Rough figures, taken from calculations and perturbed at random.

Entry for the Ge_Ga-P_N associate in hexagonal GaN: approximate DFT-r2SCAN energy of the lowest-lying structure found with net charge +1 and pair distance 3.74 Å, referenced to the closest pair = about 0.29 eV.
The approximate DFT-HSE06 prediction for the transition level ε(3+/2+) measured down from the CBM of Al on Ga's site next to interstitial N in wurtzite GaN (P63mc) is about 3.5 eV.
The entry for the Ge_Si-Si_N associate in β-N4Si3 (remark: Ge_Si–Si_N can rearrange into a lower defect) records the approximate PBE0 transition level ε(3+/2+) measured from the VBM as about 1.17 eV.
Checked the approximate r2SCAN+rVV10 with HSE06 band edges CBO (top layer − the bottom layer) for Mg(OH)2 on MoTe2 and got 2.5 eV.
For the ΔG_seg (bulk → GB) for Si solute in Au at 750 K, the approximate DFT-r2SCAN value is about -0.9 eV.
For reference, the approximate DFT-r2SCAN pairing energy (C_O[4+] + La_Al[0] → (C_O–La_Al)[4+], positive = bound) for the C_O-La_Al associate in α-Al2O3 (No. 167) (remark: C_O–La_Al(+4) may not be converged; the host may rearrange around C_O–La_Al(+4); C_O(+4) may not be converged) is about 1.9 eV.
The approximate DFT-r2SCAN number for the energy of the lowest-lying structure found with net charge 0 and pair distance 3.85 Å, referenced to the closest pair of the Mg_Al-Si_Al associate in sapphire (Al2O3) is 0.3 eV.
Based on approximate DFT-r2SCAN, the upper-bound estimate of the three-dimensional migration energy barrier for Ag_i migration in ordered crystalline GaInO4Zn (No. 10, 1+ charge state) is estimated at 3.00 eV.
Based on approximate DFT-HSE06, the pairing energy (neutral defects, positive = bound) for the Ga_In-Sn_In associate in cubic In2O3 is estimated at about 0.0 eV.
Question: For Al_Ge at the a-Ti0.50(Si,Ge)0.50/Si0.5Ge0.5 interface (layer 1, site 2, neighbors: 3 Ti + 2 Ge + 1 Si, sample 10), what is the change in electron Schottky barrier height in approximate HSE06 + spin-orbit coupling? Answer: -0.03 eV.
Turning to V_Nb-mediated Ru_Nb diffusion in bcc Nb (No. 229), the approximate DFT-r2SCAN maximum E_saddle among steps that move the dopant amounts to about 1.5 eV.
The value we adopt for the approximate DFT-r2SCAN [0 1 1] migration barrier of V_Ti-mediated Pt_Ti diffusion in C54 Si2Ti (No. 70) is 4.56 eV.
For the Si_Al-V_N associate in wurtzite AlN, approximate DFT-r2SCAN gives the metastable transition level ε(2-/3-) measured from the VBM as 4.76 eV.
The approximate HSE06 + spin-orbit coupling VBO (first layer − the second layer) for the junction between In0.125Al0.375Ga0.5N and AlxGa1−xN (x = 0.25), strained to GaN (0001) (remark: this method failed a lab check: barrier for holes) is about 0.21 eV.
In the approximate DFT-HSE06 description of an interstitial hydrogen atom at the interface of Al0.5Ga0.5As grown on (001)-oriented GaAs (1.56×10¹⁴ per cm²), the partition energy E_part (in Al0.5Ga0.5As − in GaAs) is -0.13 eV.
